# Estimates from a network trained on simulations for real and hypothetical materials

AlGe₃N₅ (P2₁, #4) by ML-r2SCAN -> modulus of rigidity (G) 102 GPa
non-crystalline (Al₂O₃)₀.₄₈(Ta₂O₅)₀.₂₈(B₂O₃)₀.₂₄ by ML-r²SCAN+rVV10 (remark: a learned potential made the glass) -> modulus of elasticity 99 GPa
Mn₃TiIr₁₂ (P4/mmm, #123) by ML-r2SCAN -> Drude plasma frequency 4.7 eV
KFS₄ (C2/c, #15), neutral sulfur-site vacancy, at the S-rich extreme by ML-r²SCAN+rVV10 -> energy of formation 0.3 eV
ErMoO4F (P21/c), S on F's site, in the growth that favours it most by ML-r²SCAN with HSE06 band edges (remark: further charges may be stable) -> defect formation energy with EF halfway between the VBM and CBM 1.9 eV
silver(100)/platinum(II) sulfide (112) interface by ML-r²SCAN+rVV10 with HSE06 band edges (remark: this method failed a lab check) -> n-type Schottky barrier height 0.8 eV
ε-GaSe(0001) with a Sb₂Te₂Se(0001) overlayer by ML-r²SCAN+rVV10 (remark: this method failed a lab check) -> W_sep 0.2 J/m²
neodymium monotelluride (100) with a CaGa₂As₂(112̄0) overlayer by ML-r²SCAN+rVV10 (remark: this method failed a lab check) -> W_sep 1.0 J/m²
C₂₆H₃₂In₂N₂P₂ (P2, #3) by ML-r²SCAN+rVV10 -> conduction-band effective mass 5 m_e
Sc₂NbO₆ (P3̄1m, #162) by ML-r²SCAN+U -> incompressibility 192 GPa
Zn5Co19O32 (R3m) by ML-r²SCAN+U -> conduction-band effective mass 1.6 m_e
SrLaYScO₅Cl (Pcca, #54) by ML-r²SCAN and r²SCAN+rVV10 -> high-frequency dielectric constant 3.9
Ba₂ZnGa₃ (Cm, #8) by ML-r2SCAN -> Drude plasma frequency 2.9 eV
crystalline Mo3Zn on amorphous ZrO2 by ML-r2SCAN (remark: a learned potential made the glass) -> work of separation with slabs frozen at the interface geometry 2.4 J/m²
Ca3AuZn3Ag2 (I4/mmm) by ML-r2SCAN -> incompressibility 55 GPa
Ca₄In₇RhO₁₆ (Pm, #6) by ML-r2SCAN -> conduction-band effective mass 0.4 m_e
lead(110)/BaCu₂O₂(100) interface by ML-r²SCAN+rVV10 with HSE06 band edges (remark: this method failed a lab check) -> n-type Schottky barrier height 1.1 eV
bismuth(0001)/zinc selenide (110) interface by ML-r²SCAN+rVV10 with HSE06 band edges (remark: this method failed a lab check) -> n-type Schottky barrier height 0.8 eV
Sc6In4Ni6Pd (P-1), In and Pd on each other's sites, charge: 0 by ML-r2SCAN -> site-exchange energy for two neighboring atoms 0.7 eV
lanthanum indate (001)–lead(111) interface by ML-r²SCAN+rVV10 with HSE06 band edges -> n-type Schottky barrier height 1.5 eV
BaSr2Al4B2N6 (P4/mbm) by ML-r2SCAN -> modulus of rigidity (G) 56 GPa
Ag₀.₅K₀.₅NbO₃/SrHf₀.₅Zr₀.₅O₃ heterojunction, (001) orientation, at the in-plane lattice constant of LaAl₀.₂₅Sc₀.₇₅O₃ by an ML model of a dielectric-dependent hybrid+SOC (remark: this method failed a lab check) -> CBO (SrZr₀.₅Hf₀.₅O₃ − K₀.₅Ag₀.₅NbO₃) 2.6 eV
bilayer Al₂Ge₄O₁₁ by ML-r²SCAN+rVV10 (remark: this method failed a lab check) -> work of separation W_sep 0.33 J/m²
amorphous Al74Si26 oxynitride with 5% N by ML-r²SCAN+rVV10 (remark: a learned potential made the glass) -> modulus of elasticity 136 GPa
BaMg₂As₂(101̄1)/antimony telluride (0001) interface, coincidence cell 2 by ML-r²SCAN+rVV10 with HSE06 band edges -> VBO (BaMg₂As₂ − Sb₂Te₃) 0.4 eV
Ti₅Al₂C₃(0001) with a rubidium fluoride (100) overlayer, coincidence cell 2 by ML-r²SCAN+rVV10 (remark: this method failed a lab check) -> W_sep 1.2 J/m²
FeCu₄Ni₂Pt (101) (P4/mmm, #123) by ML-r2SCAN -> E_surf 2.0 J/m²
cubic carbon(110) with a Co₂FeAl(110) overlayer by ML-r²SCAN+rVV10 (remark: this method failed a lab check) -> W_sep 4.9 J/m²
AuGa (Pnma, #62) by ML-LDA -> modulus of rigidity (G) 31 GPa
magnesium carbonate (101̄4)–osmium(0001) interface by ML-r²SCAN+rVV10 with HSE06 band edges -> n-type Schottky barrier height 2.9 eV
BaSrInTaO₆ (R3, #146) by ML-r2SCAN -> ε(0) 27
Se₂Sb₂S₅ (P3̄m1, #164) by ML-r²SCAN+rVV10 (remark: without LO-TO splitting) -> ω_max(Γ) 344 cm-1